I-42d AgAlSe2(101) on R-3c Al2O3(01-12) was studied in ML-r2SCAN+rVV10 with HSE06 band edges, where its VBM of AgAlSe2 relative to Al2O3 equals 3.29 eV.